Machine-learning estimates, not calculations

Compound & Method & Remark & Work of separation [J/m²] \\
\hline
rock-salt TbAs(100) on a hexagonal KSnAs(10$\bar{1}$0) substrate & ML-estimated r2SCAN+rVV10 & this method failed a lab check: work of separation & 0.75 \\
tetragonal Mo$_5$Si$_3$(100) on a cubic LaP(100) substrate & ML-estimated r2SCAN+rVV10 & this method failed a lab check: work of separation & 2.52 \\
fcc Co(111) on a TaN(11$\bar{2}$0) (P$\bar{6}$2m) substrate & ML-estimated r2SCAN+rVV10 & - & 2.95 \\
orthorhombic Zr$_2$Se(100) on a rhombohedral RbSmO$_2$(10$\bar{1}$4) substrate & ML-estimated r2SCAN+rVV10 & this method failed a lab check: work of separation & 0.84 \\
orthorhombic KCuO$_2$(110) on a rhombohedral MgPSe$_3$(0001) substrate & ML-estimated r2SCAN+rVV10 & - & 0.22 \\
α-Pt$_2$Si(112) on a cubic LaPt$_2$(100) substrate & ML-estimated r2SCAN+rVV10 & - & 3.22 \\
fcc Ag(110) on a hexagonal Hf(10$\bar{1}$1) substrate & ML-estimated r2SCAN+rVV10 & - & 3.04 \\
orthorhombic YGe$_3$(010) on a rhombohedral RbHoS$_2$(11$\bar{2}$0) substrate & ML-estimated r2SCAN+rVV10 & this method failed a lab check: work of separation & 1.15 \\